Learned estimates of DFT results for known or invented materials:

With ML-r2SCAN+rVV10, we obtain for AgPaSe3 (C2/m) a Young's modulus of 37.8 GPa.

Calculations on ScNbO4 (C2/m) with ML-r²SCAN yield a Young's modulus of 150 GPa.

With ML-r2SCAN+rVV10, we obtain for Li2Ni9Au4S24 (R-3m) a Young's modulus of 77 GPa.

With ML-r²SCAN, we obtain for V2MnNi6Ga3 (I4/mmm) a Young's modulus of 148 GPa.

With ML-r²SCAN, we obtain for Nb17IrSn6O36 (P1) a Young's modulus of 101 GPa.

Calculations on La4Fe3CoSn4 (I-4m2) with ML-r²SCAN yield a Young's modulus of 85 GPa.

With ML-r2SCAN+rVV10, we obtain for TlBeSbCl6 (P3) a Young's modulus of 16.2 GPa.

With ML-r²SCAN, we obtain for Mg6NiGe5Pt5 (C2) a Young's modulus of 103 GPa.